# Properties predicted by machine learning for real and hypothetical materials (not simulated directly)

Calculations on a Mg-for-Sb substitution (MgSb) in cubic ScPdSb (space group F-43m) with ML-r2SCAN with HSE06 band edges (remark: further charges may be stable) yield a (-1/0) CTL above the VBM of 0.02 eV.